AgMg₂AlSe₄ (I4̄2m, No. 121), neutral silver vacancy defect, Ag-rich by ML-DFT-r2SCAN → defect formation enthalpy ΔHf 1.4 eV
SrIn₄As₄Pb₉S₂₂ (P1̄, No. 2) by ML-r²SCAN+rVV10 → estimated Eg 1.7 eV
CdHg₇SbAs₇P₈ (P2₁, No. 4) by ML-HSEsol → estimated Eg 0.7 eV
ML phosphorene/NbN(100) interface by ML-r²SCAN+rVV10 → unrelaxed work of adhesion 1.6 J/m²
SnNb2O7 (Cmmm), (010) surface by ML-r²SCAN+rVV10 → IP 7.5 eV
(100)-oriented Gd₄TeC₂ surface (Cmcm, No. 63) by ML-r²SCAN+rVV10 → work function Φ 3.1 eV
monolayer MoSSe (S side down) on Rh(111) by ML-r²SCAN+rVV10 → unrelaxed work of adhesion 1.6 J/m²
MgInAlS₄ (Pnma, No. 62) by ML-r²SCAN+rVV10 (remark: without LO-TO splitting) → highest optical phonon frequency at Γ 485 cm^-1
monolayer BiOBr on VTe2 by ML-r²SCAN+rVV10 → unrelaxed work of adhesion 0.2 J/m²
VAl₈ (I4̄, No. 82) by ML-DFT-r2SCAN → Drude plasma energy ħΩ_p 3.4 eV
amorphous Hf51Si34N15 oxide by ML-r²SCAN with HSE06's shift (remark: a learned potential made the glass; this method failed a lab check) → estimated E_Tauc 5.0 eV
junction between In₀.₃₇₅Ga₀.₆₂₅As and In₀.₀₆₂₅Ga₀.₉₃₇₅As₀.₈₁₂₅P₀.₁₈₇₅ (substrate: InP(001)) by ML-HSE06 with spin–orbit coupling (remark: this method failed a lab check) → ΔEv (first layer relative to the second layer) -0.1 eV